Estimates, from a fitted model

Columns: ML-estimated bulk modulus B [GPa]; ML-estimated Debye temperature [K]
Cu$_{11}$Sr$_6$F$_{34}$: 61 345
W$_{0.05}$Pt$_{0.95}$: 286 230
CrBi2O6: 55 264
HgMn$_{0.05}$Co$_{0.95}$O$_2$: 116 247
Sr3Al2Se3O12: 73 399
Al0.4Fe0.6O2H: 154 694
Ca$_{1.01}$Sn$_{0.96}$Ge$_{0.05}$Fe$_{0.01}$Si$_{0.98}$O$_5$ (C2/c, No. 15): 122 517
Fe$_3$Sc$_2$Ge$_3$O$_{12}$: 156 532
GaN$_{0.83}$Sb$_{0.17}$: 146 481
DyN2Zr2: 158 420
GdPtAu3: 142 184
BiAsSe$_4$: 29.0 161
K$_2$PdBr$_6$ (potassium hexabromopalladate): 16.2 142
Dy2InRh2: 105 231
Sn$_4$Ho$_2$N$_6$C: 79 317
Zn$_2$GeSe$_3$O$_{10}$: 46.6 325
Hf$_3$As$_4$ (I$\bar{4}$3d, No. 220): 125 286
CeYb$_3$SbP$_3$: 78 245
K3SmBr6: 13.3 142
CsK8EuZn2As5: 19.3 173
AuC2: 70 258
NdCo4Sb9Sn3: 92 290
ScF2: 87 476
Er$_2$Ge$_4$CN$_6$: 120 440